Machine-learning estimates, not calculations

crystal & theory & remark & work of separation [J/m²] \\
\hline
cubic LaN(100)/orthorhombic Gd$_3$NbO$_7$(010) & estimated r²SCAN+rVV10 & - & 0.85 \\
P63/mmc InSe(0001) on P63/mmc K3Bi(10-10) & estimated r²SCAN+rVV10 & - & 0.28 \\
tetragonal NbAs(101)/tetragonal Ti$_5$Si$_4$(100) & estimated r²SCAN+rVV10 & - & 3.43 \\
half-Heusler NdPdBi(100)/fergusonite GdNbO$_4$(110) & estimated r²SCAN+rVV10 & - & 1.34 \\
tetragonal WB(001)/NaTl-type LiGa(100) & estimated r²SCAN+rVV10 & - & 2.49 \\
cubic Cu$_3$NbS$_4$(110)/tetragonal CuGaSe$_2$(110) & estimated r²SCAN+rVV10 & - & 0.7 \\
Fm-3m LaMg3(100) on R-3m Cs2O(10-14) & estimated r²SCAN+rVV10 & this method failed a lab check: work of separation & 0.94 \\
tetragonal FePt(001)/tetragonal BaS$_3$(001) & estimated r²SCAN+rVV10 & this method failed a lab check: work of separation & 2.87 \\